Estimates, from a fitted model

Columns: ML-estimated heat of formation [eV per atom]; ML-estimated melting temperature [kelvin]; ML-estimated elastic modulus [GPa]; ML-estimated bulk modulus K [GPa]
Zr3Bi -0.45 1817 110 94
SnY -0.87 1866 110 69
Ga24Y5 (space group I-43m, #217) -0.41 918 100 74
Ta1.85V0.15N0.92 -0.91 2675 370 287
BrFeO -1.25 1016 47 32.6
CuK2Mn6 0.09 1062 54 40.3
Br6PbRb2 -1.31 733 15 12.8
BiS0.46Se0.54I -0.38 801 30 23.5